Machine-learning estimates, not calculations

| formula | symmetry | system | functional | result |
|---|---|---|---|---|
| zinc-blende InP | - | one O atom in place of a host P atom paired with a single K interstitial at nearest-neighbour distance | surrogate HSE06 | neutral-state association energy 0.57 eV |
| zinc-blende GaP | F-43m | Ca on Ga's site next to Zn on Ga's site | ML-HSE06 | E_B (neutral) 0.1 eV |
| silicon (Si) | - | defect pair of interstitial vanadium and a substitutional Te dopant | ML-HSE06 | binding energy (positive if they attract) (Te_Si(0) + vanadium_i(0) → Te_Si–vanadium_i(0)) 0.98 eV |
| wurtzite GaN | P63mc | complex of an As_N substitution and substitutional niobium on the gallium sublattice | ML-estimated HSE06 | charge-conserving binding energy for As_N(0) + Nb_Ga(+1) → As_N–Nb_Ga(+1) 0.36 eV |
| monoclinic HfO2 | - | Mg replacing a Hf atom paired with a Co_i interstitial | estimated HSE06 | reaction energy gain for Mg_Hf(-2) + Co_i(0) → Mg_Hf–Co_i(-2) 0.64 eV |
| α-quartz SiO2 | P3221 | one Hf atom in place of a host Si atom paired with the Sr-on-Si substitution at nearest-neighbour distance | surrogate HSE06 | Fermi-level-dependent binding energy at the valence band's top 0.74 eV |
| theta-Al2O3 | C2/m | single C interstitial adjacent to one Mg atom in place of a host Al atom | estimated HSE06 | energy gain upon Mg_Al(-1) + C_i(0) → Mg_Al–C_i(-1) 0.31 eV |
| zinc-blende GaAs | - | substitutional Zr on the Ga site in the first coordination shell of the F interstitial | ML-HSE06 | pair binding energy for a Fermi level at mid-gap 0.68 eV |
| Hf0.5Zr0.5O2 in hafnia's polar orthorhombic form, with Hf and Zr in alternate (001) planes | - | first-neighbour pair formed by Mg occupying one Hf site and As occupying one O site | ML-estimated HSE06 | binding energy, neutral complex from neutral partners 4.31 eV |
| 4H-SiC | P63mc | 1NN complex of the N_i defect with Cl on the C sublattice | ML-estimated HSE06 | binding energy for Cl_C(+2) + N_i(-1) → Cl_C–N_i(+1) 2.05 eV |
| A-La2O3 | - | Zn on the La site beside Hf on the La site | ML-estimated HSE06 | charge-conserving binding energy for Hf_La(-1) + Zn_La(-3) → Hf_La–Zn_La(-4) 0.29 eV |
| cubic In2O3 | - | nearest-neighbour configuration of Ca occupying one In site and one Be atom in place of a host In atom | ML-HSE06 | binding energy (attraction positive) for Be_In(+1) + Ca_In(-1) → Be_In–Ca_In(0) 1.1 eV |